{"formula": "F-43m ZnTe(110) on R-3m Ba3P2O8(0001)", "xc": "ML-r²SCAN+rVV10 with HSE06 band edges", "valence offset (film less substrate) [eV]": 0.07}
{"formula": "amorphous 56.3ZnO·28.7SnO2·8Al2O3·6.9In2O3", "xc": "ML-r²SCAN+rVV10", "remark": "a learned potential made the glass", "Young's modulus [GPa]": 112}